Compound	Symmetry	System	Functional	Remark	Result
tetragonal MoWN	P-421m	-	ML-DFT-r2SCAN	-	Debye temperature ΘD based on the mean phonon frequency ⟨ω⟩ 576 K
monoclinic Ni2Lu2O5	C2/c	-	ML-r2SCAN+U	-	estimated derivative of the band gap with respect to ln V 1.12 eV
orthorhombic Zn3SeS2	Fdd2	at 300 K	ML-r2SCAN+rVV10	-	phonon thermal conductivity κph in grains of size 100 nm 5.3 W/(m·K)
triclinic C8H13NO3	P-1	-	ML-r2SCAN+rVV10	-	estimated minimum vertical gap between the valence and conduction bands 4.48 eV
GaIrCl6	C2	-	ML-r2SCAN+rVV10	-	binding energy per atom relative to free atoms (SOC included) 3.33 eV per atom
PrFe3C	Pm-3m	-	ML-DFT-r2SCAN	-	Fermi-surface rms average of vF 2.31 ×10⁵ m/s
orthorhombic Pd2SnNi6Sr9	Imma	-	ML-DFT-r2SCAN	-	transverse sound velocity 1.91 km s⁻¹
tetragonal Pd3MoY4	P4/mmm	-	ML-DFT-r2SCAN	-	largest principal plasma frequency 4.40 eV
Si14H12CoBr4O5	P1	-	ML-r2SCAN+rVV10 shifted to the HSE06 gap	-	optical birefringence (λ → ∞) 0.104
monoclinic FeNi24B2Pt3	P21/c	-	ML-DFT-r2SCAN	-	phonon free energy Fph(50 K) 40.1 meV per atom
CoAl(110)–YAlO3(100) interface	-	-	ML-r2SCAN+rVV10	this method failed a lab check	equilibrium wetting angle θeq 117 °
V11OsB8	P2/m	-	ML-DFT-r2SCAN	-	universal anisotropy factor AU 0.053
Si3GaO8	Pbcm	-	ML-r2SCAN+U+rVV10	-	phonon free energy Fph(200 K) 89.1 meV per atom
triclinic C10H7Nb2NS2	P-1	-	ML-r2SCAN+rVV10	-	Poisson coefficient 0.269
La2Hf2O7	Fd-3m	Zr on La's site, in the growth that favours it most	ML-r2SCAN with HSE06 band edges	further charges may be stable	formation energy in the +1 charge state with the Fermi level at the valence band maximum -3.33 eV
tetragonal ordered PtGa0.8Al0.2	P4/mmm	-	ML-DFT-r2SCAN	-	λ at the reflectance dip 552 nm
orthorhombic Ba2SrLaIn2Si9Au3	Fmmm	-	ML-DFT-r2SCAN	-	density of states at the Fermi energy 0.252 per eV per atom
U4Hg8Br15F5	Amm2	-	ML-r2SCAN+rVV10	-	lowest principal unscreened plasma frequency 0.10 eV
double perovskite tricalcium tungstate	-	-	ML-DFT-r2SCAN	-	width of the largest phonon bandgap 80 cm⁻¹
rhombohedral Ir2V3Ta3	R32	-	ML-DFT-r2SCAN	-	Debye characteristic temperature 399 K
HfTi5	Cmmm	-	ML-DFT-r2SCAN	-	Im ε_inter at ħω = 5 eV 6.80
orthorhombic VDyO3	Pnma	-	ML-DFT-HSE06	-	electronic dipole polarizability 7.4 Å³ per formula unit
cubic IrCrSi2	Fm-3m	-	ML-DFT-r2SCAN	-	transport spin polarization -20 %
monoclinic AsSb	C2	-	ML-DFT-HSE06	-	n 4.30